# Machine-learning estimates for possibly hypothetical materials

At the ML-PBEsol+U level, monoclinic La$_{6}$Sm$_{2}$TaO$_{14}$ (C2/c) shows an ε$_{∞}$ of 4.92. According to ML-r2SCAN+U+rVV10 and HSE06, monoclinic K$_{2}$FeI$_{4}$ (P2$_{1}$) has an ε$_{∞}$ of 3.25. At the ML-HSE level, Ba4U2MnGeO12 (P212121) shows an ε$_{∞}$ of 4.05. At the ML-r2SCAN0 level, trigonal Ba$_{7}$SAl$_{16}$O$_{32}$ (P3) shows an ε$_{∞}$ of 2.72. According to ML-r²SCAN, Cu2CdGeSeS3 (Cm) has an optical dielectric constant calculated with r2SCAN of 8.9. At the ML-HSE06, on the structure from r2SCAN+U level, monoclinic Sr$_{2}$CrVO$_{6}$ (P2$_{1}$/c) shows an ε$_{∞}$ of 6.09. At the ML-r²SCAN level, KGaO2 (Pna21) shows an ε$_{∞}$ of 2.85. At the ML-r²SCAN level, monoclinic CsNa$_{5}$TaPO$_{8}$ (P2$_{1}$) shows an ε$_{∞}$ of 2.57. At the ML-r²SCAN level, cubic perovskite NaNbO$_{3}$ shows an optical dielectric constant calculated with r2SCAN of 5.43. At the ML-r2SCAN and r2SCAN+rVV10 level, KNa5Ba3O6 (P21/m) shows an ε$_{∞}$ of 3.42. At the ML-r2SCAN and r2SCAN+rVV10 level, CdC8O4F4·4H2O (P-1) shows an ε$_{∞}$ of 2.59. At the ML-r²SCAN level, orthorhombic PbGe$_{2}$Te$_{3}$ (Cmc2$_{1}$) shows an optical dielectric constant calculated with r2SCAN of 19.7.